A fitted model's guesses for materials that may not exist

We ran ML-r²SCAN on the CrBa₄GeS₈ (0 1 0) surface (space group Pmc2₁) and found that its E_vac − E_VBM is 3.98 eV. When the potassium cyanamide (1 0 1) surface (space group P4/nmm) is calculated with ML-r²SCAN, the E_vac − E_VBM is 3.05 eV. We ran ML-r²SCAN+rVV10 on the (010) surface of La3In3Sb4Te10Se6 (space group C2/c) and found that its E_vac − E_VBM is 5.30 eV. We ran ML-r²SCAN+rVV10 on the Bi₂SrTe₄ (1 0 0) surface (space group Pnma) and found that its E_vac − E_VBM is 4.84 eV. We ran ML-r²SCAN on the AlKTl₂F₆ (01-18) surface (space group R-3m) and found that its E_vac − E_VBM is 6.85 eV. When the GaZnAsTe (11-20) surface (space group R3m) is calculated with ML-r²SCAN+rVV10, the E_vac − E_VBM is 5.26 eV. When the FeCrO₃ (1 1 0) surface (space group Pm-3m) is calculated with ML-r²SCAN+U, the E_vac − E_VBM is 5.90 eV. We ran ML-r²SCAN+rVV10 on the (110) surface of CaGa2Se4 (space group Cccm) and found that its E_vac − E_VBM is 6.28 eV. When the Be₃Cs₂SiTe₆ (0 0 1) surface (space group C2/c) is calculated with ML-r²SCAN, the E_vac − E_VBM is 4.09 eV. We ran ML-r²SCAN on the copper niobate (10-11) surface (space group P-31m) and found that its E_vac − E_VBM is 7.31 eV. We ran ML-r²SCAN+rVV10 on the Rh₂SrO₄ (1 0 0) surface (space group P2/c) and found that its E_vac − E_VBM is 1.49 eV. When the (102) surface of Na2HgSnSe4 (space group I-42m) is calculated with ML-r²SCAN+rVV10, the E_vac − E_VBM is 5.28 eV. We ran ML-r²SCAN+rVV10 on the TcHfCsN₄ (1 0 0) surface (space group Pna2₁) and found that its E_vac − E_VBM is 4.47 eV. When the Bi₄Au₃Gd₃ (1 1 0) surface (space group I-43d) is calculated with ML-r²SCAN+rVV10, the E_vac − E_VBM is 4.48 eV. We ran ML-r²SCAN on the ZnNa₄SeS₂ (1 1 0) surface (space group P2₁/c) and found that its E_vac − E_VBM is 4.01 eV. When the (001) surface of MgTiN2 (space group P4/nmm) is calculated with ML-r²SCAN, the E_vac − E_VBM is 4.16 eV. When the lithium bromide (2 1 0) surface (space group Fm-3m) is calculated with ML-r²SCAN, the E_vac − E_VBM is 7.00 eV. When the SrSiN₂ (0 0 1) surface (space group I-42d) is calculated with ML-r²SCAN, the E_vac − E_VBM is 3.59 eV. We ran ML-r²SCAN on the AlGaSrSe₄ (1 0 0) surface (space group P4/nbm) and found that its E_vac − E_VBM is 6.36 eV. When the (210) surface of AgHgSeCl (space group P4/mmm) is calculated with ML-r²SCAN, the E_vac − E_VBM is 5.50 eV. When the (10-1) surface of Ba3Al2P4 (space group C2/c) is calculated with ML-r²SCAN, the E_vac − E_VBM is 3.43 eV. When the (010) surface of Ba3Zr3WO12 (space group P21/c) is calculated with ML-r²SCAN, the E_vac − E_VBM is 5.24 eV. When the (101) surface of Li3InP2 (space group P42/nmc) is calculated with ML-r²SCAN, the E_vac − E_VBM is 3.83 eV. We ran ML-r²SCAN+rVV10 on the (100) surface of K2VSe2S (space group P-1) and found that its E_vac − E_VBM is 3.82 eV. When the (10-2) surface of Ag2CuNiF6 (space group P21/c) is calculated with ML-r²SCAN+U, the E_vac − E_VBM is 6.54 eV. When the (112) surface of BInO3 (space group Pnma) is calculated with ML-r²SCAN, the E_vac − E_VBM is 7.00 eV. We ran ML-r²SCAN on the (010) surface of In2AlN3 (space group Cmc21) and found that its E_vac − E_VBM is 5.39 eV. We ran ML-r²SCAN on the β-sodium hexafluoroaluminate (0 0 1) surface (space group Immm) and found that its E_vac − E_VBM is 7.45 eV. We ran ML-r²SCAN+rVV10 on the (11-2) surface of CrTeO6 (space group Pc) and found that its E_vac − E_VBM is 8.38 eV. When the (100) surface of K2Na2TiTe4 (space group P42/mcm) is calculated with ML-r²SCAN, the E_vac − E_VBM is 4.74 eV. We ran ML-r²SCAN+rVV10 on the Al₃CuO₅ (1 0 0) surface (space group C2/m) and found that its E_vac − E_VBM is 4.95 eV. We ran ML-r²SCAN on the (201) surface of YCdSnO5 (space group C2/m) and found that its E_vac − E_VBM is 6.11 eV.